Estimates for ideal, clean interfaces

Task: estimate the ML-r2SCAN+rVV10 result for Fd-3m ZrW2(100) on Pm-3m NbIr3(100).
Answer: work of interfacial separation 6.3 J m-2

Task: estimate the ML-r2SCAN+rVV10 result for a K3Bi(10-11) [P63/mmc]/CuRhO2(01-12) [R-3m] stack.
Answer: work of interfacial separation 1.2 J m-2

Q: What does ML-r2SCAN+rVV10 give for Ba(110)/HfSi2(101) (remark: this method has passed no lab check, and failed one on pairs that react)?
A: The work of separation (WoS) is 1.8 J m-2.

Task: estimate the ML-r2SCAN+rVV10 result for a Hf5Si3(10-10) [P63/mcm]/Sb2S3(100) [Pnma] stack (remark: this method failed a lab check: work of separation).
Answer: work of interfacial separation 2.9 J m-2